Properties predicted by machine learning for known or invented materials (not calculations).

Formula	Functional	Remark	Result
neodymium scandate (100) on top of HgCdTe2(100) [zincblende (110)]	ML-r2SCAN+rVV10	this method failed a lab check	W_sep 0.55 J/m2
amorphous SiO2-Al2O3-La2O3 (molar ratio 90.7:4.9:4.4)	an ML model of a learned potential	-	mass density (ρ) 2.54 g/cc